Surrogate-model predictions

At the surrogate HSE06 level, diffusing B interstitials [+1] in monoclinic HfO2 shows a migration barrier of 1.32 eV.
At the ML-HSE06 level, one Li atom in an interstitial position with Cr at an interstitial site as its nearest neighbour in 4H-SiC (space group P63mc) shows a binding energy (positive if they attract) (between neutral defects) of 1.51 eV.